A fitted model's guesses for known or invented materials:

Q: What does ML-r2SCAN meta-GGA give for amorphous Ni47Cu40Ta13 (remark: a learned potential made the glass)?
A: The formation energy per atom is 0.01 eV atom⁻¹.

Task: estimate the ML-r2SCAN+rVV10 result for amorphous aluminum lanthanum oxide (Al0.56La0.44O1.5) (remark: a learned potential made the glass).
Answer: formation energy per atom -3.48 eV atom⁻¹

Task: estimate the ML-r2SCAN+rVV10 result for amorphous Hf-Si-Zr-O-N (cation ratio Hf:Si:Zr = 38:38:24, N/(N+O) = 0.27) (remark: a learned potential made the glass).
Answer: formation energy per atom -2.83 eV atom⁻¹

Task: estimate the ML-r2SCAN meta-GGA result for amorphous Co–Ti–B (39 at.% Co, 5 at.% Ti and 56 at.% B) (remark: a learned potential made the glass).
Answer: formation energy per atom -0.11 eV atom⁻¹

Q: What does ML-r2SCAN+rVV10 give for amorphous (In0.96Ga0.04)2O3 (remark: a learned potential made the glass)?
A: The formation energy per atom is -1.78 eV atom⁻¹.

Q: What does ML-r2SCAN+rVV10 give for amorphous Si–Se–S (12 at.% Si, 16 at.% Se and 72 at.% S) (remark: a learned potential made the glass)?
A: The formation energy per atom is -0.14 eV atom⁻¹.

Q: What does ML-r2SCAN+rVV10 give for amorphous Fe55Hf19H18N8 at 2.582 g/cm³ (remark: a learned potential made the glass)?
A: The formation energy per atom is 0.01 eV atom⁻¹.

Q: What does ML-r2SCAN+rVV10 give for amorphous Zr–Sb–Te–Se (18 at.% Zr, 8 at.% Sb, 31 at.% Te and 43 at.% Se) (remark: a learned potential made the glass)?
A: The formation energy per atom is -0.50 eV atom⁻¹.

Q: What does ML-r2SCAN+rVV10 give for amorphous Si44B38Ca18 oxide (remark: a learned potential made the glass)?
A: The formation energy per atom is -2.89 eV atom⁻¹.

Q: What does ML-r2SCAN+rVV10 give for amorphous Zr58Hf24La18 oxide (remark: a learned potential made the glass)?
A: The formation energy per atom is -3.72 eV atom⁻¹.

Q: What does ML-r2SCAN+rVV10 give for amorphous B54Nb23Y23 oxide (remark: a learned potential made the glass)?
A: The formation energy per atom is -2.93 eV atom⁻¹.

Task: estimate the ML-r2SCAN+rVV10 result for amorphous Hf71Fe18Ti11 oxide (remark: a learned potential made the glass).
Answer: formation energy per atom -3.45 eV atom⁻¹